However they are worded, all statements below give machine-learned estimates of the named method's results, not calculations or measurements. Some random noise has been added.

The surrogate HSE06 functional places the association energy (energy released on pairing, with all species neutral) for the Na interstitial and the Ni-on-Ge substitution on neighbouring sites in SiGe at 1.30 eV.
Evaluating the dopant segregation energy (best interface site relative to the semiconductor interior, negative if the interface is preferred) for the O_i defect at the NiSi/SiGe(110) interface (remark: an idealized interface) with surrogate r2SCAN gives about -2.9 eV.
For reference, the surrogate r2SCAN+rVV10 relaxed work of separation (impurity left on the energetically preferred surface) for Pd(001) deposited over 1.6 atoms of C per square nanometre on W-ended W2B(001) (CuAl2 structure) (remark: this method has passed no lab check, and failed one on pairs that react) is about 5.3 J/m².
For the Os(0001)-on-C54-type TiSi2(010) interface carrying a sheet density of 1.4e15 B atoms per cm² (remark: this method has passed no lab check, and failed one on pairs that react), the work of separation expected from surrogate r2SCAN+rVV10 is 4.3 J/m².
Turning to an interface between amorphous Nb2O5 and Si(001) containing one Ni atom in an interstitial position (remark: an idealized interface; a learned potential made the glass), the surrogate r2SCAN interfacial segregation energy (energy at the preferred interface site, taking the semiconductor interior as zero) amounts to -0.9 eV.
For a system consisting of Cl at an interstitial site at the boundary between Ge(001) and a film of NbPd3 (remark: an idealized interface), the surrogate r2SCAN interfacial segregation energy (energy at the preferred interface site, taking the semiconductor interior as zero) is about -2.4 eV.
Entry for the Zn-on-Si substitution at the buried interface of Er5Si3-covered Si(111) (remark: an idealized interface): surrogate r2SCAN segregation energy (energy change on moving the dopant from inside the semiconductor to its most stable interface site) = -2.10 eV.
Surrogate r2SCAN+rVV10 puts the impurity-modified work of separation for an interface holding 12.6 atoms/nm² of Mn between Pd(001) and BaO-ended cubic perovskite-type BaTiO3(001) (remark: this method failed a lab check: a work of adhesion's change between two substrates) at 1.7 J/m2.
System: Br occupying one Si site adjacent to Au substituting for Si in Si; functional: surrogate HSE06; binding energy (neutral pair relative to its separate neutral parts, positive if bound): 2.3 eV.
The binding energy (energy released when two neutral defects form a neutral pair) for an extra Cu atom between lattice sites and Zn at a site normally held by Ga in adjacent positions in the GaSb (F-43m) lattice, according to surrogate HSE06, is 1.18 eV.
Modelling B at an interstitial site placed at the TiAl2-on-Si(111) interface (remark: an idealized interface) with surrogate r2SCAN, one finds that the best-site segregation energy (interface minus semiconductor interior) is -3.3 eV.
The association energy (energy released on pairing, with all species neutral) for a defect pair in LaAlO3 with interstitial Ni next to substitutional Ba on the Al site, according to surrogate HSE06, is 4.34 eV.
Surrogate r2SCAN+rVV10 predicts the work of adhesion (energy per area to part the interface into relaxed surfaces, leaving the impurity where the energy is lower) for the interface between In(101) and fluorite-type NiSi2(110) containing O at a dose of 4.9e14 cm^-2 (remark: this method has passed no lab check, and failed one on pairs that react) to be 1.0 J/m2.
According to surrogate r2SCAN+rVV10, the work of adhesion (energy per area to part the interface into relaxed surfaces, leaving the impurity where the energy is lower) for RuO2(110) (rutile structure) coated with Ir(001), with O at 8.9 atoms per nm² at the boundary (remark: this method has passed no lab check, and failed one on pairs that react) equals 1.1 J/m2.
In the case of Ir(001) on B-type pentoxide-type Ta2O5(110) with 5.5 atoms/nm² of O trapped beneath the film (remark: not checked against measurements), the work of separation after relaxation from surrogate r2SCAN is 0.5 J/m².
Our surrogate HSE06 estimate of the association energy (energy released on pairing, with all species neutral) for the nearest-neighbour configuration of C occupying one Ge site and the Mo interstitial in Ge (Fd-3m) is 1.81 eV.
For a single C interstitial at the buried interface of amorphous Al0.6Si0.4O1.7-covered Si(001) (remark: an idealized interface; a learned potential made the glass), the surrogate r2SCAN segregation energy (energy change on moving the dopant from inside the semiconductor to its most stable interface site) is about -1.3 eV.
